# ML estimates for known or invented materials

According to ML-r²SCAN, Ba<sub>7</sub>Mg<sub>5</sub>Si<sub>8</sub>O<sub>28</sub> (No. 1) has a high-frequency relative permittivity of 2.77.
According to ML-r2SCAN and r2SCAN+rVV10, CdSnSBr2 (Cmcm) has a high-frequency relative permittivity of 5.83.
At the ML-r²SCAN level, LiYTe<sub>2</sub> (No. 140) shows a high-frequency relative permittivity of 8.7.
According to ML-r²SCAN, La<sub>2</sub>AlCrO<sub>6</sub> (No. 14) has a high-frequency relative permittivity of 4.88.
According to ML-r2SCAN+U+rVV10 and HSE06, Ga2Te5 (P4/mcc) has a high-frequency relative permittivity of 12.8.
According to ML-HSE, SrZr3O4F6 (Fm-3m) has a high-frequency relative permittivity of 3.33.
According to ML-r²SCAN, Ca3As2 (R32) has a high-frequency dielectric constant ε<sub>∞</sub> (r2SCAN) of 7.29.
At the ML-r²SCAN level, ZrSn<sub>3</sub>O<sub>8</sub> (No. 113) shows a high-frequency dielectric constant ε<sub>∞</sub> (r2SCAN) of 4.27.
At the ML-r²SCAN level, Y<sub>2</sub>SnSiN<sub>4</sub> (No. 31) shows a high-frequency relative permittivity of 7.13.
According to ML-HSE, C<sub>10</sub>H<sub>18</sub>O<sub>7</sub> (No. 4) has a high-frequency relative permittivity of 2.30.
At the ML-r²SCAN level, Mg<sub>2</sub>Ti<sub>3</sub>O<sub>8</sub> (No. 12) shows a high-frequency relative permittivity of 4.58.
According to ML-r²SCAN, CsRb7SrCa7F24 (Cm) has a high-frequency relative permittivity of 2.05.